SbSe in R-3m by ML-r2SCAN+rVV10 => shear modulus of elasticity 19.1 GPa
amorphous Y50Te27Se13S10 by ML-r2SCAN meta-GGA (remark: a learned potential made the glass) => DC dielectric constant 18.3
Hf3Zr5TlN7 in R3m by ML-DFT (PBEsol) => ΔHf -1.68 eV/atom
Zn2Ge2As3P in C2, As-site Na, at the defect's most favorable μ limit by ML-r2SCAN with HSE06 band edges (remark: further charges may be stable) => formation energy with the Fermi level at midgap 1.93 eV
glassy Ge36Si22S36Se6 by ML-r2SCAN+D3 (remark: a learned potential made the glass) => estimated band gap excluding tail states 1.58 eV
glassy Si0.69Y0.31O1.684N0.107 by ML-r2SCAN meta-GGA (remark: a learned potential made the glass) => estimated band gap (tail states included) 4.18 eV
glassy 35.1La2O3–64.9MgO (mol%) by an ML model of a learned potential => volumetric mass density 4.97 g/cm3
amorphous As44Sb16S40 by an ML model of a learned potential => volumetric mass density 3.88 g/cm3
CaHfNiPt8 in P-42m by ML-HSE06 hybrid DFT => estimated band gap 0.00 eV
Ba2MoO(O2)F4 in P-1 by ML-r2SCAN+rVV10 => B0 63 GPa
Ni(111)/MoSi2N4 monolayer by ML-r2SCAN+rVV10 => ideal work of separation (unrelaxed) 0.52 J m-2
interface between Pt3Cu and SiO2 by ML-r2SCAN meta-GGA (remark: a learned potential made the glass) => work of separation W_sep without relaxation 0.54 J m-2
barium hexafluoroarsenate in P1, As-site S by ML-HSE06 hybrid DFT (remark: further charges may be stable) => donor level (+1/0) above Ev 4.33 eV
film of Al0.7Ta0.3O1.8 on GaN by ML-r2SCAN with hybrid band edges (remark: a learned potential made the glass; this method failed a lab check) => conduction band offset ΔEc (positive if lower in GaN) 2.20 eV
Sr2Y2O5 in C2/c, (1 3 -2) face by ML-r2SCAN meta-GGA => valence band maximum below the vacuum level 4.38 eV
rubidium nickel fluoride in Pm-3m, migration of the F interstitial, ion charge: -1, path: the easiest by ML-r2SCAN on a learned potential's paths => activation barrier for hopping 0.24 eV
amorphous W51B43Zn6 by ML-r2SCAN meta-GGA (remark: a learned potential made the glass) => volumetric mass density 14.63 g/cm3
Al0.625Ga0.375As/In0.1875Ga0.8125As0.3125P0.6875 on GaSb(001) by ML-HSE06 + spin-orbit coupling (remark: this method failed a lab check) => valence band offset ΔEv (positive if lower in In0.1875Ga0.8125As0.3125P0.6875) -0.15 eV
Ba2Ga2O5 in Ima2, La on Ba's site by ML-r2SCAN with HSE06 band edges (remark: further charges may be stable) => donor level (+1/0) above Ev 3.19 eV
LaMgZnGe2 in I-4m2 by ML-r2SCAN meta-GGA => bare plasma frequency ωpl 4.47 eV
Ca2MnF6 in I4/mmm by ML-r2SCAN+U (remark: without LO-TO splitting) => highest-frequency Γ mode without LO–TO splitting 442 cm^-1
tritellurium dichloride in P21/c by ML-r2SCAN and r2SCAN+rVV10 => electronic part of the relative permittivity (εel) 8.5
glassy Li50In11Se39 by ML-r2SCAN+rVV10 (remark: a learned potential made the glass) => elastic modulus 38.4 GPa
ScMg8Pd6 in R-3 by ML-r2SCAN meta-GGA => B0 81 GPa
In0.375Al0.0625Ga0.5625P/In0.0625Ga0.9375As0.1875Sb0.8125 on GaAs0.8125P0.1875(001) by ML-HSE06 + spin-orbit coupling (remark: this method failed a lab check) => conduction band offset ΔEc (positive if lower in In0.375Al0.0625Ga0.5625P) -0.22 eV
Sr7Pd2Ag2 in Imm2 by ML-r2SCAN meta-GGA => electrical resistivity at 300 K 38.2 μΩ·cm
Co2Al3 in Fdd2 by ML-r2SCAN meta-GGA => estimated band gap 0.00 eV
TiSnO4 in P2/c, (111) surface by ML-r2SCAN+rVV10 => surface energy σ 1.44 J m-2
amorphous B50Mg50 oxynitride with 50% N by ML-r2SCAN with HSE06's shift (remark: a learned potential made the glass; this method failed a lab check) => estimated Tauc optical gap 4.68 eV
TaHf2Cl6 in P-1, interstitial H by an ML model of the study of a defect (r2SCAN+rVV10, against HSE06's band edges) (remark: further charges may be stable) => formation energy of the defect with the Fermi level at mid-gap, under growth conditions that favour it 0.80 eV
glassy Si0.57Zr0.43O1.24N0.507 by ML-r2SCAN with HSE06's shift (remark: a learned potential made the glass; this method failed a lab check) => estimated Tauc optical gap 3.96 eV
CuAlSe2(110) on an InSb(110) substrate by ML-r2SCAN+rVV10 (remark: this method failed a lab check) => work of separation W_sep 0.38 J m-2